Surrogate-model predictions

C15 YRh₂(110) with a bcc Nb(110) overlayer by ML-r²SCAN+rVV10 -> work of separation W_sep 4.32 J m-2
cubic PbS(100) with a face-centered cubic Ni(111) overlayer by ML-r²SCAN+rVV10 (remark: this method failed a lab check: work of separation) -> work of separation W_sep 2.01 J m-2
Pa-3 PdAs2(100) on Fm-3m PbSe(100) by ML-r²SCAN+rVV10 (remark: this method failed a lab check: work of separation) -> work of separation W_sep 0.86 J m-2
orthorhombic LaAsTe(001) with a tetragonal ZrO₂(001) overlayer by ML-r²SCAN+rVV10 -> work of separation W_sep 0.85 J m-2
P42/mnm CoGa3(001) on P-4m2 CdZnTe2(112) [zincblende (110)] by ML-r²SCAN+rVV10 (remark: this method failed a lab check: work of separation) -> work of separation W_sep 1.18 J m-2
I4/mcm Ta5Si3(110) on Pm-3m CoAl(111) by ML-r²SCAN+rVV10 -> work of separation W_sep 5.11 J m-2
chalcopyrite CuBS₂(101) with a fcc Co(110) overlayer by ML-r²SCAN+rVV10 (remark: this method failed a lab check: work of separation) -> work of separation W_sep 2.27 J m-2
tetragonal Mo₅Ge₃(101) with a cubic Ni₃Ge(111) overlayer by ML-r²SCAN+rVV10 -> work of separation W_sep 3.38 J m-2
Cmcm BaPd(010) on Fm-3m LaH2(110) by ML-r²SCAN+rVV10 -> work of separation W_sep 0.94 J m-2
body-centered tetragonal In(110) with a cubic SrHg(110) overlayer by ML-r²SCAN+rVV10 -> work of separation W_sep 1.35 J m-2
hexagonal Si₃N₄(0001) with a hexagonal WB₂(0001) overlayer by ML-r²SCAN+rVV10 (remark: this method failed a lab check: work of separation) -> work of separation W_sep 3.79 J m-2
I4/mcm CoSn2(110) on I-42m V3S(110) by ML-r²SCAN+rVV10 -> work of separation W_sep 2.27 J m-2
monoclinic LaNbO₄(110) with a cubic CaO(100) overlayer by ML-r²SCAN+rVV10 -> work of separation W_sep 0.81 J m-2
rhombohedral Al₂O₃(0001) with a bcc Li(111) overlayer by ML-r²SCAN+rVV10 (remark: this method failed a lab check: work of separation) -> work of separation W_sep 2.43 J m-2
cubic InP(111)B with a fcc Rh(100) overlayer by ML-r²SCAN+rVV10 (remark: this method failed a lab check: work of separation) -> work of separation W_sep 3.94 J m-2
P4/mmm FePt(100) on P-3m1 Ti2O(10-10) by ML-r²SCAN+rVV10 -> work of separation W_sep 5.18 J m-2
I-4 Zr3Te(100) on Fm-3m CdF2(110) by ML-r²SCAN+rVV10 (remark: this method failed a lab check: work of separation) -> work of separation W_sep 2.48 J m-2
tetragonal Ga₂Te₅(101) with a half-Heusler YNiSb(110) overlayer by ML-r²SCAN+rVV10 -> work of separation W_sep 1.41 J m-2
triclinic Nb₂Se₉(010) with a hexagonal WS₂(0001) overlayer by ML-r²SCAN+rVV10 -> work of separation W_sep 0.24 J m-2
orthorhombic CaMnO₃(010) with a scheelite-type CaZnF₄(001) overlayer by ML-r²SCAN+rVV10 -> work of separation W_sep 1.66 J m-2
trigonal BaSb₂O₆(101̄2) with a cubic LaAlO₃(110) overlayer by ML-r²SCAN+rVV10 -> work of separation W_sep 1.63 J m-2
I4/mmm In(110) on P4/mmm BaNb7O9(001) by ML-r²SCAN+rVV10 -> work of separation W_sep 0.78 J m-2
hexagonal VB₂(101̄2) with a rock-salt HgPo(100) overlayer by ML-r²SCAN+rVV10 -> work of separation W_sep 2.2 J m-2
Fm-3m Rh(111) on R-3m RbDyS2(10-11) by ML-r²SCAN+rVV10 (remark: this method failed a lab check: work of separation) -> work of separation W_sep 1.29 J m-2
orthorhombic LaAsTe(101) with a monoclinic Co₂Al₉(001) overlayer by ML-r²SCAN+rVV10 (remark: this method failed a lab check: work of separation) -> work of separation W_sep 0.99 J m-2
P63/mmc NiSb(10-10) on Cmcm NbB(001) by ML-r²SCAN+rVV10 -> work of separation W_sep 2.31 J m-2
cubic Fe(110) with a tetragonal Ta₅Si₃(110) overlayer by ML-r²SCAN+rVV10 -> work of separation W_sep 4.42 J m-2
rutile RuO₂(100) with a cubic LaNi₂(111) overlayer by ML-r²SCAN+rVV10 -> work of separation W_sep 3.62 J m-2
R-3m PdCoO2(0001) on P3221 SiO2(10-10) by ML-r²SCAN+rVV10 (remark: this method failed a lab check: work of separation) -> work of separation W_sep 3.33 J m-2
cubic LaRh₂(110) with a β-Mo₂N(100) overlayer by ML-r²SCAN+rVV10 -> work of separation W_sep 3.19 J m-2
tetragonal ZnF₂(100) with a tetragonal BaZrN₂(001) overlayer by ML-r²SCAN+rVV10 -> work of separation W_sep 0.76 J m-2
Pm-3m VTc(100) on I-43m Li3NbO4(100) by ML-r²SCAN+rVV10 (remark: this method failed a lab check: work of separation) -> work of separation W_sep 3.26 J m-2